ML estimates for materials that may not exist.

Within ML-r2SCAN+rVV10, the Gd3In5O12 (01-11) surface (space group P-3m1) is found to have an ionisation energy of 5.84 eV.
a-Hf-Al-Se-As (28 at.% Al, 13 at.% Se and 9 at.% As, balance Hf) was studied in ML-r2SCAN with HSE06's shift (remark: a learned potential made the glass; this method failed a lab check), where its predicted Eg (Tauc) equals 2.73 eV.
A neutral H vacancy in Na2(BH4)Cl (space group P-3m1) (H-rich) was studied in ML-r2SCAN+rVV10, where its formation energy E_f equals 2.04 eV.
Ca4Mg3Au (space group R-3m) was studied in ML-r2SCAN, where its predicted band gap equals 0.00 eV.
NbIr3(100) covered by NbIr(110) was studied in ML-r2SCAN+rVV10 (remark: this method failed a lab check), where its ideal work of separation (W_sep) equals 6.32 J/m².
Co6Cs10F40Mn9 (space group P-1) was studied in ML-r2SCAN+U, where its effective mass of electrons equals 19.9 m0.
Te_i diffusion in H2HfO6Te (space group Cm) (ion charge: 3, path: the easiest) was studied in ML-r2SCAN on a learned potential's paths, where its migration energy ΔEm equals 0.82 eV.
AsAu2In (space group Amm2) was studied in ML-HSE06, where its predicted band gap equals 0.00 eV.